Estimates for ideal, clean interfaces

[estimated r2SCAN+rVV10] P63mc AlN(11-20) on Pnma Sr2Sn(100): work of separation (WoS) = 1.02 J/m2
[estimated r2SCAN+rVV10] Cmc21 HfGeTe4(010) on Pnma LaGaO3(100): work of separation (WoS) = 0.29 J/m2
[estimated r2SCAN+rVV10] Rh(001) deposited on CaWO4(112) (scheelite structure) (remark: this method failed a lab check: a work of adhesion's change between two substrates): interfacial cleavage energy = 1 J/m2
[estimated r2SCAN+rVV10] InSe(0001) (P6_3/mmc) on PrBr3(10-10): work of separation (WoS) = 0.16 J/m2
[estimated r2SCAN+rVV10] I41/amd Sn(100) on Cmcm Sr3Sn2O7(100) (remark: this method failed a lab check: work of separation): work of separation (WoS) = 0.67 J/m2
[estimated r2SCAN+rVV10] Pnma TiB(101) on R-3m Ba2PCl(01-12) (remark: this method failed a lab check: work of separation): work of separation (WoS) = 1.86 J/m2
[estimated r2SCAN+rVV10] SnSe(111) (Cmcm) on AlSb(110): work of separation (WoS) = 0.62 J/m2
[estimated r2SCAN+rVV10] TiSi(001) on CaMg2N2(10-11) (remark: this method failed a lab check: work of separation): work of separation (WoS) = 1.87 J/m2
[estimated r2SCAN+rVV10] PdAs2(110) on SmRh(110): work of separation (WoS) = 2.72 J/m2
[estimated r2SCAN+rVV10] Na(110) on BeS(110) (remark: this method failed a lab check: work of separation): work of separation (WoS) = 0.42 J/m2
[estimated r2SCAN+rVV10] BaGeF6(10-10) on InTaO4(010): work of separation (WoS) = 0.58 J/m2
[estimated r2SCAN+rVV10] AuSn(10-11) on NiMnSb(110): work of separation (WoS) = 1.74 J/m2
[estimated r2SCAN+rVV10] ZnGeAs2(110) on Ga2Se3(010): work of separation (WoS) = 1.27 J/m2
[estimated r2SCAN+rVV10] SrMg2Bi2(0001) on RbLuSe2(0001): work of separation (WoS) = 0.22 J/m2
[estimated r2SCAN+rVV10] Ni(001) deposited on Sr2TiO4(001) (K2NiF4 structure) (remark: this method failed a lab check: a work of adhesion's change between two substrates): interfacial cleavage energy = 1.19 J/m2
[estimated r2SCAN+rVV10] IrO2(100) on SrSi6N8(010) (remark: this method failed a lab check: work of separation): work of separation (WoS) = 2.52 J/m2
[estimated r2SCAN+rVV10] Al3Sc(111) deposited on Y2Si2O7(111) (thortveitite structure) (remark: this method failed a lab check: a work of adhesion's change between two substrates): interfacial cleavage energy = 0.98 J/m2
[estimated r2SCAN+rVV10] Cu(001) deposited on Ta2Si(112) (CuAl2 structure) (remark: this method has passed no lab check, and failed one on pairs that react): interfacial cleavage energy = 3.59 J/m2
[estimated r2SCAN+rVV10] Fm-3m NaCl(100) on P42/ncm AuI(001): work of separation (WoS) = 0.17 J/m2
[estimated r2SCAN+rVV10] Hf(0001) on Y5Si3(0001): work of separation (WoS) = 3.02 J/m2
[estimated r2SCAN+rVV10] Cu(111) deposited on SrMoO4(001) (scheelite structure) (remark: this method failed a lab check: a work of adhesion's change between two substrates): interfacial cleavage energy = 0.64 J/m2
[estimated r2SCAN+rVV10] Pm-3m NiAl(110) on R-3m RbTbS2(10-14) (remark: this method failed a lab check: work of separation): work of separation (WoS) = 0.92 J/m2
[estimated r2SCAN+rVV10] KI(100) on CaMg2N2(10-11): work of separation (WoS) = 0.27 J/m2
[estimated r2SCAN+rVV10] Ag(001) on Zr-ended Zr2SnC(0001) (211 MAX structure) (remark: this method has passed no lab check, and failed one on pairs that react): interfacial cleavage energy = 3.14 J/m2